Within ML-r2SCAN+U, rhombohedral FeLaF₆ (space group R3̄) is found to have a predicted band gap of 4.1 eV.
cubic InW₄Gd (space group F4̄3m) was studied in ML-r2SCAN meta-GGA, where its predicted band gap equals 0.0 eV.
Within ML-r2SCAN+rVV10, Ti2Ni3Bi3 (space group P-1) is found to have a predicted band gap of 0.0 eV.
Within ML-r2SCAN meta-GGA, hexagonal Ga₂Sr₅ (space group P6̄) is found to have a predicted band gap of 0.0 eV.